Machine-learning estimates for known or invented materials (not first-principles results).

We ran ML-r2SCAN on tetragonal Ni6SnTe2(110) surface (space group I4mm, no. 107) and found that its work function Φ is 4.50 eV.
We ran ML-r2SCAN on the (001) surface of Zr4N2H (space group C2/m) and found that its H adsorption energy (r2SCAN) is -1.34 eV.
When monoclinic NaUO3Cl (space group P2_1/m, no. 11) is calculated with ML-r2SCAN, the hole effective mass is 4.9 m₀.
When trigonal Ca6N3Br2Cl(01-11) surface (space group P-3m1, no. 164) is calculated with ML-r2SCAN, the surface energy is 0.56 J/m^2.
When V_Te^0 in cubic BaRaTe2 (space group Im-3m, no. 229) (in the tellurium-rich limit) is calculated with ML-r²SCAN+rVV10, the defect formation energy is 4.58 eV.
We ran ML-r2SCAN on amorphous Sb75Al25 oxide (remark: a learned potential made the glass) and found that its estimated band gap including tail states is 2.53 eV.
We ran ML-r²SCAN+rVV10 on ZnInAlTe3S (space group P1) and found that its G-modulus is 20.4 GPa.
When orthorhombic Au2SnMoS6(101) surface (space group Imm2, no. 44) is calculated with ML-r²SCAN+rVV10, the E_vac − E_VBM is 5.74 eV.
When Fm-3m TbAs(100) on C2/m Al2O3(100) is calculated with ML-r²SCAN+rVV10 with HSE06 band edges (remark: this method failed a lab check; 4f levels left out), the n-type Schottky barrier is 2.35 eV.
When the interface between BaHf and a-HfO2, interfacial oxygen 7 nm⁻² is calculated with ML-r2SCAN (remark: a learned potential made the glass), the work of adhesion Wad for rigid separation is 2.83 J/m^2.
When hexagonal Sc6CuIn2(30-31) surface (space group P-62m, no. 189) is calculated with ML-r2SCAN, the surface energy is 1.29 J/m^2.
We ran ML-r2SCAN on monoclinic GdVAgPtAu (space group Cm, no. 8) and found that its bulk modulus is 119 GPa.